compound; symmetry; case; theory; remark; result
Al0.3125Ga0.6875As0.9375Sb0.0625–Ga0.625In0.375P heterointerface, strained to GaAs (001); -; -; ML-HSE06 + SOC; this method failed a lab check; valence band discontinuity ΔEv (positive if higher in Al0.3125Ga0.6875As0.9375Sb0.0625) 0.4 eV
Ra2CoReO6; Fm-3m; -; ML-r2SCAN+U; -; hole mass 3 m0
Li8SrPb11Br32; C2/m; (111) surface; ML-r2SCAN; -; surface energy 0.1 J m⁻²
ZrBa4N4; P-1; -; ML-r2SCAN; -; Tr(κL)/3 of the isotopically pure material at 300 K (BTE, r2SCAN functional) 1.0 W m-1 K-1
(10-1) Mo2Cu2O7 surface; P-1; -; ML-r2SCAN; -; valence band maximum below the vacuum level 5.9 eV
amorphous B2O3–SiO2–Al2O3 (48 mol% B2O3, 42.5 mol% SiO2, 9.4 mol% Al2O3); -; -; ML-r2SCAN with HSE06's shift; "a learned potential made the glass; this method failed a lab check"; estimated Tauc bandgap Eg 7.7 eV
GaSb0.6875As0.3125–Ga0.5In0.5As heterointerface, strained to InP (001); -; -; ML-HSE06 + SOC; this method failed a lab check; conduction band discontinuity ΔEc (positive if higher in In0.5Ga0.5As) -0.6 eV
(331) Fe2Nb4N surface; Fd-3m; -; ML-r2SCAN; -; surface energy 2.7 J m⁻²
double-layer ZrNI; -; -; ML-r2SCAN+rVV10; this method failed a lab check; work of adhesion 0.26 J m⁻²
Yb6Hf5Cu24Au3; P-3m1; -; ML-r2SCAN; -; bulk modulus 111 GPa
cadmium indium telluride (CdIn2Te4); I-42m; (100) surface; ML-RPBE; -; H2O adsorption energy (RPBE) -0.4 eV
NiAu2GaO6; C2/c; -; ML-r2SCAN+U+rVV10; -; heat of formation -0.8 eV/atom